Surrogate-model predictions

We ran estimated r2SCAN+rVV10 on ζ-Fe2N-structured dimolybdenum carbide (101) covered by rhenium(0001) (remark: this method has passed no lab check, and failed one on pairs that react) and found that its interfacial cleavage energy is 4.54 J/m².